Estimated by a model fitted to DFT

Formula; Theory; Remark; Interfacial work of separation [J/m2]
cubic VN(100)/β-TeO₃(112̄0) interface; ML-estimated r2SCAN+rVV10; this method failed a lab check: work of separation; 4.32